Estimated by a model fitted to DFT

Task: estimate the ML-estimated HSE06 result for an oxygen interstitial neighboring selenium incorporated on the oxygen sublattice in m-hafnium(IV) oxide.
Answer: binding energy (positive if they attract) (Fermi level at the host's own trapped hole's level) -0.08 eV